Calculated results with some random noise added

approximate HSE06 gives B on the Si sublattice adjacent to the Mg_Si substitutional defect in α-quartz SiO2 an energy of the -1/-2 transition below the conduction band bottom of 4.46 eV.

approximate HSE06 predicts that one Cl atom in place of a host C atom and Ga on the Si sublattice on neighbouring sites in 4H-SiC in P63mc has a CBM-referenced depth of ε(0/-1) of 0.2 eV.

approximate HSE06 gives Al on the Si site in hafnon, HfSiO4 a charge transition level (+1/0) below the conduction band minimum of 6.65 eV.

approximate HSE06 predicts that a complex of the Sn_Hf substitutional defect and one In atom in place of a host Hf atom at nearest-neighbour separation in monoclinic HfO2 has a ε(0/-1) measured down from the conduction band edge of 4.95 eV.

approximate HSE06 predicts that a vacancy left by a missing O atom adjacent to an empty Si lattice site in zircon, ZrSiO4 (remark: v_O–v_Si can rearrange into a lower defect) has a transition level below conduction band (-2/-3) of 1 eV.